Learned estimates of DFT results for real and hypothetical materials (not calculations).

Q: What does ML-r2SCAN+rVV10 give for amorphous Y69Zr17Ge9Ta5 oxide (remark: a learned potential made the glass)?
A: The formation energy is -3.6 eV/atom.

Q: What does ML-r2SCAN+rVV10 give for a-B2O3–SiO2–Al2O3–BaO (34.1 mol% B2O3, 36.2 mol% SiO2, 10.9 mol% Al2O3, 18.8 mol% BaO) (remark: a learned potential made the glass)?
A: The formation energy is -2.9 eV/atom.

Task: estimate the ML-r2SCAN+rVV10 result for a-Si0.45La0.37Hf0.18O1.48N0.22 (remark: a learned potential made the glass).
Answer: formation energy -3.2 eV/atom

Task: estimate the ML-r2SCAN+rVV10 result for a-Si0.99Ti0.01O1.85N0.1 (remark: a learned potential made the glass).
Answer: formation energy -2.9 eV/atom